According to ML-r2SCAN, orthorhombic Sr₃P₄(110) in #43 has an E_surf of 0.67 J/m^2.